Source of all values: a machine-learned model estimating the named method's output, not calculations or measurements. Some random noise has been added.

The estimated HSE06 pairing energy (isolated neutral defects minus neutral pair, positive if bound) for a defect pair in In0.5Ga0.5As, with In and Ga in alternate (001) planes (the real alloy is mostly random) with substitutional Ba on the In site next to Na at a site normally held by In is 0.9 eV.
According to estimated HSE06, the defect binding energy (pair and separate parts all uncharged, positive means bound) for an interstitial Fe atom with interstitial Na as its nearest neighbour in Si (Fd-3m) equals about 0.5 eV.
In this work, the segregation energy (minimum dopant energy over interface sites minus its energy within the semiconductor) for Sc at an interstitial site at the buried interface of amorphous AlLaO3-covered Ge(001) (remark: an idealized interface; a learned potential made the glass) at the estimated r2SCAN level is -4.88 eV.
This section concerns the Nb_i defect and the Au-on-Ge substitution side by side in quartz-type GeO2 (remark: all defects neutral), whose binding energy in estimated HSE06 is about 7.76 eV.
Method: estimated HSE06; property: pair binding energy (energy of the isolated neutral defects minus that of the neutral pair); structure: a single Nb atom replacing Zn next to a single F atom replacing O in ZnO; value: -0.5 eV.
Method: estimated r2SCAN; property: minimum segregation energy (interface minus semiconductor interior, at the most favourable site); structure: substitutional Sb where Mg meets Si(001) (remark: an idealized interface); value: -1.2 eV.
The interstitial detachment energy (cost of moving the added interstitial far from the cluster, all species neutral) that estimated HSE06 assigns to a single Pt interstitial attached to the dopant-decorated vacancy InV in Si is 4.1 eV.
Q: What is the estimated r2SCAN energy of segregation (dopant at the optimal interface site minus dopant in the semiconductor) for Ru at an interstitial site at the boundary between Si(110) and a film of MoNi3 (remark: an idealized interface)? A: -2.4 eV.
Going by estimated HSE06, the incremental binding energy (separate cluster and interstitial minus the combined complex, all neutral) for one Na atom in an interstitial position trapped by the vacancy-centred Sb2V cluster in germanium should be about 1.4 eV.
In estimated HSE06, the pair binding energy (energy of the isolated neutral defects minus that of the neutral pair) associated with the nearest-neighbour pair of N at an interstitial site and the Mn interstitial in rutile SnO2 is 3.87 eV.
What does estimated r2SCAN give for the work of separation (relaxed separated slabs minus the joined interface, per unit area, with the impurity on its preferred side) of Ag(001) in contact with Ti2N(101) (anti-rutile structure) across an interface containing an amount of N equivalent to 0.40 ML (remark: not checked against measurements)? about 1.8 J/m2.
Question: For the 1NN complex of the Al interstitial with Sn substituting for Ge in SiGe, ordered as zinc blende (the real alloy is random), what is the complex binding energy (sum of the two neutral formation energies minus that of the neutral pair) in estimated HSE06? Answer: about 0.32 eV.
For germanium containing an extra Cu atom between lattice sites attached to a dopant-vacancy complex of composition In4V, the attachment energy (one extra neutral interstitial joining a neutral cluster, positive if bound) at the estimated HSE06 level of theory is 1.38 eV.
Entry for TiN(001) on molybdenum disilicide-type WSi2(001) with 4.9e14 atoms/cm² of O between them (remark: this method has passed no lab check, and failed one on pairs that react): estimated r2SCAN+rVV10 interfacial work of separation = 2.1 J/m2.
Within estimated HSE06, the neutral binding energy (referenced to the two isolated neutral defects, positive if pairing is favoured) for silicon with substitutional Ta on the Si site sitting right next to a substitutional B atom comes to about 2.00 eV.
The estimated r2SCAN work of adhesion (energy per area to part the interface into relaxed surfaces, leaving the impurity where the energy is lower) for an interface holding O at a dose of 7.1e14 cm^-2 between Pd(001) and rutile-type RuO2(110) (remark: not checked against measurements) is about 1.69 J/m².
